## Ag(100) (Fm-3m) on TiPtSn(100) (F-43m)
ML-r2SCAN+rVV10 with HSE06 band edges results
remark: this method failed a lab check
electron barrier: 0.73 eV

## TiB2(0001) (P6/mmm) on 4H SiC(0001)B, coincidence cell 2
ML-r2SCAN+rVV10 with HSE06 band edges results
remark: this method failed a lab check
electron barrier: 0.69 eV

## Co(111) (Fm-3m) on Ba2PbO4(001) (I4/mmm)
ML-r2SCAN+rVV10 with HSE06 band edges results
remark: this method failed a lab check
electron barrier: -0.16 eV

## VB2(10-12) (P6/mmm) on Ge(111) (Fd-3m), coincidence cell 2
ML-r2SCAN+rVV10 with HSE06 band edges results
remark: this method failed a lab check
electron barrier: 0.59 eV

## Nb(110) (Im-3m) on CdF2(110) (Fm-3m)
ML-r2SCAN+rVV10 with HSE06 band edges results
remark: this method failed a lab check
electron barrier: 0.06 eV

## Fm-3m TiN(100) on R-3m Bi4Te3(01-15)
ML-r2SCAN+rVV10 with HSE06 band edges results
remark: this method failed a lab check
electron barrier: -0.08 eV

## Ru(10-10) (P63/mmc) on Ca2SnO4(010) (Pbam), coincidence cell 4
ML-r2SCAN+rVV10 with HSE06 band edges results
remark: this method failed a lab check
electron barrier: 1.26 eV

## ScS(100) (Fm-3m) on MgSe2(100) (Pa-3)
ML-r2SCAN+rVV10 with HSE06 band edges results
remark: this method failed a lab check
electron barrier: 1.01 eV